These calculated values have been blurred a little, so none is exact.

For the complex formed by a Ge-for-Si substitution and an O-for-N substitution in beta-Si3N4, the charge-state transition level (−/+) under the CBM at the approximate HSE06 level of theory is 2.4 eV.
The approximate HSE06 prediction for the charge-state transition level (4−/2−) under the CBM of Ge on Zr's site next to Sr on Zr's site in monoclinic ZrO2 (P21/c) is 1.14 eV.
If you need the charge-state transition level (−/+) under the CBM for the complex formed by an Al-for-Zn substitution and an In-site vacancy in InGaZnO4 (P2/m, atomically ordered alloy) (remark: Al_Zn–v_In(+1) can rearrange into a lower defect; the host may rearrange around Al_Zn–v_In(+1); Al_Zn–v_In can rearrange into a lower defect), approximate HSE06 gives 1.89 eV.
Going by approximate HSE06, the charge-state transition level (0/+) under the CBM for Al on Ti's site next to interstitial H in anatase TiO2 (I41/amd) should be 2.87 eV.
The charge-state transition level (2−/0) under the CBM that approximate HSE06 assigns to the complex formed by a Be-for-B substitution and a C-for-B substitution in cubic BN is about -0.10 eV.
The approximate HSE06 prediction for the charge-state transition level (0/2+) under the CBM of the complex formed by a substitutional Bi dopant and a substitutional P dopant in Ge is about 1.06 eV.
